# Predictions of a model fitted to DFT for real and hypothetical materials (not simulated directly)

Within ML-r2SCAN+rVV10 with HSE06 band edges, La10Si8O3 (10-10) on top of ScAl3N4 (010) [wurtzite (11-20)] (remark: this method failed a lab check) is found to have an n-type barrier height of 1.99 eV. Within ML-r2SCAN+rVV10 with HSE06 band edges, Mo (100) on top of CuAlTe2 (001) (remark: this method failed a lab check) is found to have an n-type barrier height of 1.70 eV. Mo3B2 (100) on top of TiS3 (10-1) was studied in ML-r2SCAN+rVV10 with HSE06 band edges (remark: this method failed a lab check), where its n-type barrier height equals 0.33 eV. Pnnm Pd2B(010) on R-3m CaCN2(01-12) was studied in ML-r2SCAN+rVV10 with HSE06 band edges (remark: this method failed a lab check), where its n-type barrier height equals 2.76 eV. Within ML-r2SCAN+rVV10 with HSE06 band edges, TiC (100) on top of AlSb (110) (remark: this method failed a lab check) is found to have an n-type barrier height of 0.96 eV. ScAl3 (100) on top of DyNiSb (110) was studied in ML-r2SCAN+rVV10 with HSE06 band edges (remark: this method failed a lab check; 4f levels left out), where its n-type barrier height equals 0.15 eV. Within ML-r2SCAN+rVV10 with HSE06 band edges, Pa-3 CuS2(100) on I41/a CaMoO4(101) (remark: this method failed a lab check) is found to have an n-type barrier height of 2.92 eV. Fm-3m TaC(100) on P63/mmc MnTe(10-10) was studied in ML-r2SCAN+rVV10 with HSE06 band edges (remark: this method failed a lab check), where its n-type barrier height equals 0.33 eV. V3Sb (111) on top of Nd2O2S (0001) was studied in ML-r2SCAN+rVV10 with HSE06 band edges (remark: this method failed a lab check; 4f levels left out), where its n-type barrier height equals 0.87 eV. As (0001) on top of CuInS2 (110) was studied in ML-r2SCAN+rVV10 with HSE06 band edges (remark: this method failed a lab check), where its n-type barrier height equals 0.26 eV. Al (111) on top of CdTe (100) was studied in ML-r2SCAN+rVV10 with HSE06 band edges (remark: this method failed a lab check), where its n-type barrier height equals 0.48 eV. tetragonal YSi2 (001) on top of RbF (100), fit 2 was studied in ML-r2SCAN+rVV10 with HSE06 band edges (remark: this method failed a lab check), where its n-type barrier height equals 2.62 eV.